Machine-learning estimates, not calculations

ML-HSE06 gives C migration by the interstitial mechanism in ZrO2 (space group P21/c) (monoclinic, charge +2) a migration barrier of 1.37 eV.
ML-r2SCAN predicts that interstitial Be ($\mathrm{Be_{i}}$) diffusion in orthorhombic YF$_3$ (doubly positive) has a migration barrier of 0.86 eV.
ML-estimated HSE06 gives interstitial Si ($\mathrm{Si_{i}}$) diffusion in θ-Al$_2$O$_3$ (doubly negative) a migration barrier of 0.93 eV.
surrogate HSE06 predicts that interstitial Co ($\mathrm{Co_{i}}$) diffusion in Ge (doubly positive) has a migration barrier of 0.44 eV.
surrogate r2SCAN gives As migration by the interstitial mechanism in ZnSe (space group F-43m) (zinc-blende, charge +1) a migration barrier of 0.5 eV.
estimated r2SCAN gives Ta migration by the interstitial mechanism in In2O3 (space group Ia-3) (bixbyite, charge +3) a migration barrier of 1.81 eV.
surrogate r2SCAN gives interstitial As ($\mathrm{As_{i}}$) diffusion in zircon-type ZrSiO$_4$ (net charge +5) a migration barrier of 1.44 eV.
ML-r2SCAN gives Au migration by the interstitial mechanism in BAs (space group F-43m) (zinc-blende, charge -1) a migration barrier of 1.26 eV.
ML-r2SCAN predicts that interstitial Nb ($\mathrm{Nb_{i}}$) diffusion in tetragonal SnO (singly positive) has a migration barrier of 1.24 eV.
ML-predicted HSE06 predicts that vacancy-mediated Cd diffusion on the Y sublattice in bixbyite Y$_2$O$_3$ (net charge -4) has a migration barrier of 2.27 eV.
ML-predicted r2SCAN gives interstitial Hf ($\mathrm{Hf_{i}}$) diffusion in bixbyite Sc$_2$O$_3$ (doubly positive) a migration barrier of 2.17 eV.
estimated HSE06 gives Ti migration by the interstitial mechanism in AlN (space group P63mc) (wurtzite, charge 0) a migration barrier of 1.97 eV.
ML-predicted r2SCAN gives interstitial Cu ($\mathrm{Cu_{i}}$) diffusion in GaSb (net charge 0) a migration barrier of 0.25 eV.
ML-estimated r2SCAN gives Cl migration by the vacancy mechanism in GaAs (space group F-43m) (zinc-blende, on As's site, paired with a vacancy of As, charge -1) a migration barrier of 2.79 eV.
ML-r2SCAN gives interstitial S ($\mathrm{S_{i}}$) diffusion in rutile SnO$_2$ (doubly negative) a migration barrier of 0.47 eV.
ML-r2SCAN gives interstitial N ($\mathrm{N_{i}}$) diffusion in α-quartz SiO$_2$ (singly positive) a migration barrier of 1.36 eV.
surrogate r2SCAN gives vacancy-mediated Ru diffusion on the Si sublattice in 4H-SiC (net charge +4) a migration barrier of 4.96 eV.
ML-estimated r2SCAN gives interstitial In ($\mathrm{In_{i}}$) diffusion in rutile GeO$_2$ (singly positive) a migration barrier of 0.58 eV.
ML-predicted r2SCAN gives vacancy-mediated Fe diffusion on the Be sublattice in wurtzite BeO (doubly negative) a migration barrier of 2.48 eV.
surrogate HSE06 predicts that interstitial N ($\mathrm{N_{i}}$) diffusion in rhombohedral TaLiO$_3$ (singly negative) has a migration barrier of 1.09 eV.
ML-estimated r2SCAN predicts that interstitial N ($\mathrm{N_{i}}$) diffusion in β-Ga$_2$O$_3$ (net charge +5) has a migration barrier of 1.67 eV.
surrogate r2SCAN gives vacancy-mediated Ag diffusion on the La sublattice in hexagonal La$_2$O$_3$ (net charge -5) a migration barrier of 1.45 eV.
ML-estimated HSE06 predicts that interstitial Ta ($\mathrm{Ta_{i}}$) diffusion in garnet Al$_5$Y$_3$O$_{12}$ (net charge +5) has a migration barrier of 1.81 eV.
ML-predicted r2SCAN predicts that interstitial Sn ($\mathrm{Sn_{i}}$) diffusion in AlAs (doubly negative) has a migration barrier of 1.1 eV.